Surrogate-model predictions

Q: What does estimated HSE06 give for the Nb_Ga-V_P pair in cubic GaP?
A: The binding energy (attraction positive) for Nb_Ga(+1) + v_P(+1) → Nb_Ga–v_P(+2) is 0.44 eV.

Task: estimate the estimated HSE06 result for the As-on-N substitution with As at a site normally held by N as its nearest neighbour in wurtzite AlN (remark: shallow levels aren't counted).
Answer: ε(+3/+2) above the valence band maximum 0.29 eV

Task: estimate the ML-estimated HSE06 result for Na at an interstitial site in the first coordination shell of the V_O defect in monoclinic HfO2 (remark: shallow levels aren't counted).
Answer: transition level below conduction band (+3/+1) 2.25 eV

Task: estimate the ML-r2SCAN result for the Ba interstitial carrying total charge +2 in TiO2 (anatase).
Answer: kinetic barrier to long-range diffusion 1.11 eV

Task: estimate the estimated HSE06 result for the nearest-neighbour pair of the Na interstitial and interstitial Li in 4H-SiC.
Answer: charge-neutral pair binding energy 1.15 eV

Q: What does estimated HSE06 give for Ba at a Si site beside substitutional B on the Si sublattice in alpha-quartz SiO2 (P3221) (remark: shallow levels aren't counted)?
A: The transition level above valence band (-2/-3) is 4.98 eV.

Q: What does surrogate HSE06 give for the Sn_Ge-Fe_i complex in germanium?
A: The complex binding energy, Sn_Ge(0) + Fe_i(+1) → Sn_Ge–Fe_i(+1) is 0.04 eV.

Q: What does ML-HSE06 give for interstitial Be beside Si on the Ga site in alpha-GaN (remark: shallow levels aren't counted)?
A: The transition level for +3/+1 relative to the VBM is 2.81 eV.

Task: estimate the ML-HSE06 result for the As_Al-V_O complex in sapphire (Al2O3) (remark: shallow levels aren't counted).
Answer: thermodynamic 0/-1 level above the valence band 5.72 eV

Task: estimate the ML-estimated HSE06 result for the O monovacancy directly beside In at a site normally held by Zr in Hf0.5Zr0.5O2 in hafnia's polar orthorhombic form, with Hf and Zr in alternate (001) planes (remark: shallow levels aren't counted).
Answer: ε(-1/-2) above the valence band maximum 5.19 eV

Q: What does surrogate HSE06 give for the Zn-on-W substitution adjacent to a vacancy on the S sublattice in tungstenite (WS2) (P63/mmc)?
A: The binding energy (positive if they attract) (Zn_W(0) + v_S(0) → Zn_W–v_S(0)) is 1.31 eV.

Q: What does ML-r2SCAN give for migration of interstitial Se in ZnO (P63mc) (wurtzite, charge +2)?
A: The long-range migration barrier is 0.81 eV.

Q: What does ML-predicted HSE06 give for a complex of gold substituting for silicon and a copper interstitial in silicon?
A: The defect-pair binding energy for Au_Si(-1) + Cu_i(+1) → Au_Si–Cu_i(0) is 0.87 eV.

Q: What does ML-HSE06 give for the C_Ga-La_Ga complex in zinc-blende GaAs (F-43m)?
A: The stabilization energy of the pair in C_Ga(-1) + La_Ga(0) → C_Ga–La_Ga(-1) is 0.64 eV.

Task: estimate the estimated HSE06 result for Al replacing a Si atom paired with Zr at a Si site in β-Si3N4.
Answer: binding energy (Fermi level at mid-gap) -0.03 eV

Q: What does estimated HSE06 give for Co migration by the interstitial mechanism in ZnSe (F-43m) (zinc-blende, charge -1)?
A: The hopping barrier for long-range diffusion is 0.66 eV.